Rough figures, taken from calculations and perturbed at random.

We consider Sb for Ge in the film (site 4, with 1 Ti, 3 Ge and 1 Si as neighbours) at a contact of amorphous Ti0.50(Si,Ge)0.50 on Si0.5Ge0.5, wide sample 8, for which the approximate HSE06 with spin–orbit coupling ΔE_seg (bulk reference) is about -1.72 eV.
The entry for P6/mmm NbB2(10-11) on P4/nmm LaOCl(001) (remark: this method failed a lab check: a barrier's change between two metals on one substrate) records the approximate r2SCAN+rVV10 with HSE06 band edges Schottky barrier Φn as 1.42 eV.
For the complex binding energy (positive = bound) for neutral defects of N on O's site next to interstitial H in bixbyite In2O3 (Ia-3), approximate HSE06 yields 1.61 eV.
When crystalline HfAlC2 on amorphous Al2O3 with 2 O/nm² between them (remark: a learned potential made the glass) is treated with approximate r²SCAN, the unrelaxed work of separation is about 2.60 J/m².
At the approximate HSE06 level, the complex binding energy (positive = bound) for neutral defects for C on Al's site next to F on O's site in alpha-Al2O3 (R-3c) (remark: C_Al–F_O can rearrange into a lower defect) is 4.43 eV.
For the dopant energy in bulk In0.25Ga0.75As relative to bulk GaAs for B in place of Ga or In at the interface of In0.25Ga0.75As on GaAs(001) (1.56×10¹⁴ per cm²), the approximate r²SCAN value is about -0.1 eV.
For the E_seg per defect for a (10-15) grain boundary in Ru with interstitial S at site 1, the approximate LDA (Quantum ESPRESSO, on a learned potential's structure) value is -1.53 eV.
What does approximate HSE06 give for the complex binding energy (positive = bound) for neutral defects of the H-Al pair (H_i–Al_Zr) in HZO (HfZrO4) (Pc, No. 7, ordered arrangement of the alloy atoms)? 4.85 eV.
When Pnnm PtO2(010) on F-43m GaP(110) is treated with approximate r2SCAN+rVV10 with HSE06 band edges, the ΔEc (PtO2 relative to GaP) is -0.85 eV.
The approximate HSE06 prediction for the complex binding energy (positive = bound) for La_Hf• + Sn_Hf× ⇌ (La_Hf-Sn_Hf)• of the Sn-La pair (Sn_Hf–La_Hf) in m-hafnium oxide (remark: the host may rearrange around La_Hf–Sn_Hf(+1); the host may rearrange around La_Hf(+1)) is about 0.11 eV.
The short answer is that the approximate HSE06 metastable (+/0) thermodynamic transition level above the valence band edge for F on O's site in theta-Al2O3 (C2/m) is 6.45 eV.
Our approximate HSE06 with spin–orbit coupling estimate of the ΔEv (ZnSe0.1875Te0.8125 relative to CdS0.8125Se0.1875) for ZnSe0.1875Te0.8125/CdS0.8125Se0.1875 on InP(001) is about 1.30 eV.
Next is V_Zr-mediated Nb_Zr diffusion in rock-salt zirconium nitride, where approximate r²SCAN puts the E_mig for 3D diffusion at about 4.47 eV.
The entry for a Σ9(114) grain boundary in Cu with C at interstitial site 1 records the approximate r²SCAN E_seg per defect as -0.33 eV.
For ZrS2 on MoTe2 (remark: unreliable, as it has next to no gap; this method failed a lab check: barrier for holes), the approximate r2SCAN+rVV10 with HSE06 band edges ΔEv (MoTe2 relative to ZrS2) is about 1.63 eV.
